Learned estimates of DFT results for possibly hypothetical materials (not simulated directly).

When a KTaO3/Ca0.5Sr0.5ZrO3 heterostructure, strained to BaSnO3 (001) is calculated with an ML model of a dielectric-dependent hybrid + spin-orbit coupling (remark: this method failed a lab check), the conduction band offset ΔE_c (positive if lower in KTaO3) is 1.92 eV.
We ran ML-r²SCAN+rVV10 with HSE06 band edges on the cubic FeNi3(100)/trirutile-type Bi2MgO6(100) interface (remark: this method failed a lab check) and found that its E_c − E_F at the interface is -1.00 eV.
When Ba2YPt4Zn3 (P-4m2) is calculated with ML-r²SCAN, the incompressibility is 79 GPa.
When Ag3Ta7O19 (P41212) is calculated with ML-HSE, the high-frequency dielectric constant is 4.83.
When a (01-11) slab of trigonal manganese tungsten carbide Mn2W27C4 (P-3m1) is calculated with ML-r²SCAN+rVV10, the work function φ is 4.48 eV.
When the ZnIn2Se4 bilayer (space group No. 186) is calculated with ML-r²SCAN+rVV10 (remark: this method failed a lab check), the separation energy per unit area is 0.340 J m⁻².
When a β-Al0.75In0.5Ga0.75O3/β-Ga1.5Al0.5O3 heterostructure, strained to β-Al0.5Ga1.5O3 (010) is calculated with an ML model of a dielectric-dependent hybrid + spin-orbit coupling (remark: this method failed a lab check), the valence band offset ΔE_v (positive if lower in β-Al0.5Ga1.5O3) is 0.02 eV.
We ran ML-r²SCAN+rVV10 on monoclinic C7H9N3O (P2_1/c) and found that its m_e* is 4.9 m₀.
We ran ML-r²SCAN on La2FeMoO6 (P21/c) and found that its static dielectric constant ε_0 is 28.4.
We ran ML-r²SCAN on a (0001) slab of trigonal thorium osmium rhenium antimonide Th4OsReSb2 (P-3m1) and found that its surface energy is 1.04 J m⁻².
We ran ML-r²SCAN+rVV10 with HSE06 band edges on monolayer α-In2Se3 (octahedral In down) on Ru(0001) (remark: this method failed a lab check) and found that its E_c − E_F at the interface is -0.34 eV.
We ran ML-r²SCAN+rVV10 with HSE06 band edges on t-HfO2(001) deposited on tetragonal CuGaSe2(101) and found that its valence band offset ΔE_v (positive if lower in CuGaSe2) is -3.67 eV.
When monoclinic C16H12FeN8 (C2/c) is calculated with ML-r²SCAN+rVV10, the modulus of rigidity is 6.9 GPa.
We ran ML-r²SCAN+rVV10 on two-layer In5P2Te4 (remark: this method failed a lab check) and found that its separation energy per unit area is 0.309 J m⁻².
We ran ML-r²SCAN on a neutral C vacancy in Ta10AlAuC8 (P4mm) (C-rich) and found that its formation energy E_f is 0.51 eV.
When cubic Ag3Au2Ge3P6 (I-43m) is calculated with ML-r²SCAN, the r2SCAN electronic dielectric constant is 19.0.
We ran ML-r²SCAN+rVV10 on two-layer YSe3 (remark: this method failed a lab check) and found that its separation energy per unit area is 0.372 J m⁻².
When two-layer Li2Hf(OH)6 is calculated with ML-r²SCAN+rVV10 (remark: this method failed a lab check), the separation energy per unit area is 0.504 J m⁻².
When a-Al0.67La0.16Hf0.1Nb0.07O1.62 is calculated with ML-r²SCAN with HSE06's shift (remark: a learned potential made the glass; this method failed a lab check), the estimated Tauc gap is 4.80 eV.
We ran ML-r²SCAN+U on triclinic Ba7Fe5Ge6Mn5O32 (P-1) and found that its heat of formation is -2.31 eV/atom.
We ran ML-HSE06 + spin-orbit coupling on an In0.1875Al0.5625Ga0.25Sb/GaSb0.9375As0.0625 heterostructure, strained to GaSb (001) (remark: this method failed a lab check) and found that its valence band offset ΔE_v (positive if lower in GaAs0.0625Sb0.9375) is -0.17 eV.
When ScRhPdAs (P4/nmm) is calculated with ML-r²SCAN, from the Fermi surface, the average plasma frequency is 3.64 eV.
We ran ML-r²SCAN with HSE06's shift on amorphous Ta59Y22B19 oxide (remark: a learned potential made the glass; this method failed a lab check) and found that its estimated Tauc gap is 4.86 eV.
We ran ML-r²SCAN+U+rVV10 on Li4Mn8Fe3AlO16 (P-4m2) and found that its m_h* is 6.4 m₀.